Estimates, from a fitted model

Does anyone have the ML-estimated bandgap of Na7AsS6 handy?
It's 2.18 electron volts.
Does anyone have the ML-estimated electron work function of ZnH2C2SIN3 handy?
It's 4.9 electron-volts.
Does anyone have the ML-estimated bandgap of ordered Al0.5Ga0.5S handy?
It's 2.42 electron volts.
Does anyone have the ML-estimated ion-clamped dielectric constant of Ca2.2Tb1.8Bi3 handy?
It's 10.
Does anyone have the ML-estimated highest phonon frequency of PrMgO3 handy?
It's 689 cm-1.
Does anyone have the ML-estimated mean atomic volume of Si2Au handy?
It's 17.99 Å³.
Does anyone have the ML-estimated mean atomic volume of Ti2H16SeN3O6F9 handy?
It's 9.99 Å³.
Does anyone have the ML-estimated enthalpy of formation of orthorhombic Fe(SbAg2)2 (space group Pnma) handy?
It's -0.06 eV/atom.